Estimated by a model fitted to DFT

[ML-predicted r²SCAN+rVV10] rhombohedral NaInSe2 (10-14) on top of t-ZrO2 (001): interface separation energy = 0.5 J/m²
[ML-predicted r²SCAN+rVV10] CrB-type NiB (110) on top of L12 Ni3Si (110): interface separation energy = 5 J/m²
[ML-predicted r²SCAN+rVV10] face-centered cubic Rh (110) on top of cubic HfN (100): interface separation energy = 3.76 J/m²
[ML-predicted r²SCAN+rVV10] orthorhombic WTe2 (001) on top of rhombohedral Sb2TeSe2 (0001) (remark: this method failed a lab check: work of separation): interface separation energy = 0.27 J/m²